Approximate values: calculated results with some random noise added.

The approximate HSE06 binding energy (positive if they attract) (Al_C(-1) + O_C(0) → Al_C–O_C(-1)) for the Al_C-O_C complex in C (carbon) (Fd-3m) is about 3.43 eV.
Density functional theory with approximate r²SCAN puts the binding energy (positive if they attract) (v_Si(0) + O_i(0) → v_Si–O_i(0)) for the V_Si-O_i complex in zinc blende Si0.5Ge0.5 (F-43m, compositionally ordered alloy) (remark: v_Si–O_i(0) can rearrange into a lower defect) at about 0.52 eV.
The table lists the approximate HSE06 binding energy (positive if they attract) (Fermi level at mid-gap) for the Si_Zn-H_i complex in wurtzite zinc oxide (P63mc) as about -1.3 eV.
According to approximate HSE06, the binding energy (positive if they attract) (Ta_Hf(-1) + O_i(-2) → Ta_Hf–O_i(-3)) for the Ta_Hf-O_i complex in ordered Hf0.5Zr0.5O2 (Pc, compositionally ordered alloy) (remark: the host may rearrange around Ta_Hf–O_i(-3)) equals 0.34 eV.
According to approximate r²SCAN, the binding energy (positive if they attract) (Si_La(+1) + H_i(-1) → Si_La–H_i(0)) for the Si_La-H_i complex in hexagonal lanthanum oxide equals about 0.46 eV.
Going by approximate HSE06, the binding energy (positive if they attract) (Fermi level at the conduction band's bottom) for the N_O-Na_Mg complex in B1 magnesium oxide should be about -0.9 eV.
Based on approximate HSE06, the binding energy (positive if they attract) (P_Si(+1) + F_i(-1) → P_Si–F_i(0)) for the P_Si-F_i complex in low quartz (silica) (remark: P_Si–F_i(0) is lower with its parts further apart; F_i can rearrange into a lower defect) is estimated at 1.20 eV.
Note that the approximate PBE0 binding energy (positive if they attract) (H_i(+1) + H_i(+1) → H_i–H_i(+2)) for interstitial H next to interstitial H in InGaZnO4 (P2/m, an ordered alloy) is about -0.4 eV.
For reference, the approximate HSE06 binding energy (positive if they attract) (Fermi level at the conduction band's bottom) for the N_O-V_O complex in alpha-alumina (R-3c) is -0.4 eV.
This section concerns Y on Ge's site next to Y on Ge's site in alpha-quartz GeO2 (P3121) (remark: Y_Ge can rearrange into a lower defect; the host may rearrange around Y_Ge(+2); a lower state of Y_Ge(+2) may be missing), whose binding energy (positive if they attract) (Fermi level at the host's own trapped hole's level) in approximate HSE06 is -0.6 eV.
Approximate HSE06 | the B_Ga-F_N complex in α-gallium nitride | binding energy (positive if they attract) (B_Ga(0) + F_N(0) → B_Ga–F_N(0)) | about 0.8 eV
Based on approximate HSE06, the binding energy (positive if they attract) (C_O(+3) + Zn_Al(-1) → C_O–Zn_Al(+2)) for the C_O-Zn_Al complex in α-alumina (R-3c) is estimated at 2.12 eV.
With exchange and correlation described by approximate r²SCAN, the binding energy (positive if they attract) (v_Te(0) + H_i(-1) → v_Te–H_i(-1)) for the V_Te-H_i complex in cubic cadmium telluride is 1.47 eV.
